Calculated results with some random noise added

Compound; Symmetry; System; Method; Remark; Result
LaAlO3; R-3c; Ta migration by the interstitial mechanism, rhombohedral, charge +5; approximate HSE06; In r2SCAN a form with the displaced host atom further from the guest, or the host further rearranged, lies up to 0.7 eV below the lowest compact form; diffusion barrier (in all three dimensions) 3.55 eV
La2O3; -; S in interstitial configuration with charge +2, hexagonal; approximate r2SCAN; -; diffusion barrier (within the (0 0 1) plane) 1.35 eV
wurtzite GaN; -; interstitial Fe, q = +2, unpaired electrons: 4; approximate r2SCAN; -; migration barrier (within the (0 0 1) plane) 1.01 eV
Ge; -; B(Ge) diffusing via V(Ge) in charge state -1, diamond-cubic; approximate r2SCAN; At the lowest form or the saddle a carrier is only weakly bound, and spreads over much of the supercell; migration barrier (in all three dimensions) 2.11 eV
Al2O3; -; interstitial Li atom carrying total charge +1, θ-phase; approximate r2SCAN; -; migration enthalpy (along [0 1 0]) 0.17 eV
zinc-blende AlAs; -; S interstitial [-2]; approximate HSE06; -; migration barrier (in all three dimensions) 1.24 eV
litharge-type SnO; -; interstitial Zn atoms [+2]; approximate r2SCAN; -; diffusion barrier (within the (0 0 1) plane) 0.54 eV
bulk 2H-WSe2; -; S(Se) diffusing via V(Se) in charge state 0; approximate r2SCAN; -; activation energy for migration (within the (0 0 1) plane) 3.57 eV
ZnSe; F-43m; migration of interstitial Br, zinc-blende, charge -1; approximate HSE06; -; migration barrier (in all three dimensions) 0.2 eV
C; Fd-3m; H migration by the interstitial mechanism, diamond-cubic, charge -1; approximate r2SCAN; -; kinetic barrier to long-range diffusion (in all three dimensions) 2.24 eV
Si2N2O; -; +2 state of interstitially diffusing Hf, orthorhombic, unpaired electrons: 2; approximate r2SCAN; -; kinetic barrier to long-range diffusion (along [0 0 1]) 0.98 eV
ZrO2; P42/nmc; interstitial B diffusion, tetragonal, charge +3; approximate r2SCAN; With this defect the whole of the smaller supercell can distort from the tetragonal structure, and fall in r2SCAN by 0.2 eV; migration barrier (within the (0 0 1) plane) 1.05 eV